Formula; Space group; Theory; Vibrational free energy at 600 K [meV atom⁻¹]
NaGe2O6; P-31m; ML-DFT-r2SCAN; -28
NbTmO4; I41/amd; ML-DFT-r2SCAN; -56
NbInMg2O6; P2_1/c; ML-DFT-r2SCAN; -40
ThAgCsSe3; I-42m; ML-r2SCAN+rVV10; -230